Estimated by a model fitted to DFT

monoclinic hafnium(IV) oxide, Agᵢ migration, q = 0
functional: ML-estimated DFT (r2SCAN)
migration barrier: 2.07 eV

HfZrO4 (Pc), Ge on Hf's site next to Sc on Hf's site, an ordered alloy
functional: ML-estimated hybrid DFT (HSE06)
pairing energy (energy cost of separating the pair) for Ge(Hf)[2-] + Sc(Hf)[-] -> (Ge(Hf)–Sc(Hf))[3-]: -0.14 eV

rhombohedral LaAlO3 (R-3c), As on O's site next to N on O's site
functional: surrogate hybrid DFT (HSE06)
pairing energy (energy cost of separating the pair) for Fermi energy at the conduction band edge: -0.03 eV

alpha-quartz silicon(IV) oxide, S–Te complex (S(O)–Te(O))
functional: estimated hybrid DFT (HSE06)
pairing energy (energy cost of separating the pair) for S(O)[0] + Te(O)[-] -> (S(O)–Te(O))[-]: 0.69 eV

zinc-blende InP (F-43m), Cl on P's site next to Y on In's site
functional: surrogate hybrid DFT (HSE06)
pairing energy (energy cost of separating the pair) for Cl(P)[2+] + Y(In)[0] -> (Cl(P)–Y(In))[2+]: 0.25 eV

diamond (carbon), Y–Cr complex (Y(C)–Crᵢ)
functional: estimated hybrid DFT (HSE06)
pairing energy (energy cost of separating the pair) for Y(C)[0] + Crᵢ[2+] -> (Y(C)–Crᵢ)[2+]: 2.85 eV

β-Ga2O3 (C2/m), Ag on Ga's site next to Ti on Ga's site
functional: surrogate hybrid DFT (HSE06)
pairing energy (energy cost of separating the pair) for Ag(Ga)[2-] + Ti(Ga)[+] -> (Ag(Ga)–Ti(Ga))[-]: 1.1 eV

4H-carborundum, Cl–Sc complex (Cl(C)–Sc(Si))
functional: ML-hybrid DFT (HSE06)
pairing energy (energy cost of separating the pair) for Cl(C)[+] + Sc(Si)[-] -> (Cl(C)–Sc(Si))[0]: 1.4 eV

wurtzite zinc monoxide, Zn-vacancy-assisted migration of Zn-site Fe, q = 0
functional: ML-predicted hybrid DFT (HSE06)
migration barrier: 1.4 eV

zinc-blende aluminium arsenide, Zn–N complex (Zn(Al)–Nᵢ)
functional: surrogate hybrid DFT (HSE06)
remark: shallow levels aren't counted
(-/2-) charge transition level above the VBM: 1.49 eV

ZrO2 (P21/c), vanadium migration by the interstitial mechanism, monoclinic, charge +2
functional: surrogate hybrid DFT (HSE06)
migration barrier: 2.77 eV

zinc-blende gallium monophosphide (F-43m), Be–Ta complex (Be(Ga)–Ta(Ga))
functional: ML-predicted hybrid DFT (HSE06)
pairing energy (energy cost of separating the pair) for Fermi energy at mid-gap: 0.41 eV

zircon-type hafnium(IV) silicate, Al–Ga complex (Al(Hf)–Ga(Hf))
functional: estimated hybrid DFT (HSE06)
remark: shallow levels aren't counted
(2-/4-) charge transition level below the CBM: 0.44 eV

ZB gallium monoarsenide, S–Mn complex (S(As)–Mnᵢ)
functional: ML-estimated hybrid DFT (HSE06)
pairing energy (energy cost of separating the pair) for S(As)[+] + Mnᵢ[0] + e⁻ -> (S(As)–Mnᵢ)[0]: 0.3 eV

wurtzite AlN (P63mc), interstitial O next to interstitial O
functional: ML-estimated hybrid DFT (HSE06)
remark: shallow levels aren't counted
(0/2-) charge transition level above the VBM: 2.92 eV

alpha-gallium mononitride, Nb–Y complex (Nb(Ga)–Y(Ga))
functional: estimated hybrid DFT (HSE06)
remark: shallow levels aren't counted
(2+/+) charge transition level above the VBM: 2.1 eV

diamond cubic elemental silicon (Fd-3m), P–Mn complex (P(Si)–Mnᵢ)
functional: ML-predicted hybrid DFT (HSE06)
pairing energy (energy cost of separating the pair) for P(Si)[+] + Mnᵢ[+] -> (P(Si)–Mnᵢ)[2+]: -0.32 eV

sapphire (aluminum(III) oxide), Lu–Sc complex (Lu(Al)–Sc(Al))
functional: surrogate hybrid DFT (HSE06)
pairing energy (energy cost of separating the pair) for Fermi energy at mid-gap: 0.09 eV

Ge (Fd-3m), Te migration by the vacancy mechanism, diamond-cubic, on Ge's site, paired with a vacancy of Ge, charge -1
functional: ML-DFT (r2SCAN)
migration barrier: 1.13 eV

rutile germanium(IV) oxide, Ge-vacancy-assisted migration of Ge-site Sb, q = -3
functional: surrogate hybrid DFT (HSE06)
migration barrier: 3.17 eV

fcc elemental rhodium, Fᵢ migration
functional: ML-estimated DFT (r2SCAN)
migration barrier: 0.64 eV

ZrSiO4 (I41/amd), Al on Si's site next to B on Si's site
functional: ML-hybrid DFT (HSE06)
pairing energy (energy cost of separating the pair) for Al(Si)[0] + B(Si)[0] -> (Al(Si)–B(Si))[0]: 1.07 eV

magnesium monoxide (MgO) (Fm-3m), Cd–Se complex (Cd(Mg)–Se(O))
functional: ML-predicted hybrid DFT (HSE06)
pairing energy (energy cost of separating the pair) for Cd(Mg)[-] + Se(O)[0] -> (Cd(Mg)–Se(O))[-]: 0.41 eV

anatase (titanium(IV) oxide), Cl–Mg complex (Cl(O)–Mg(Ti))
functional: ML-hybrid DFT (HSE06)
pairing energy (energy cost of separating the pair) for Cl(O)[+] + Mg(Ti)[2-] -> (Cl(O)–Mg(Ti))[-]: 0.6 eV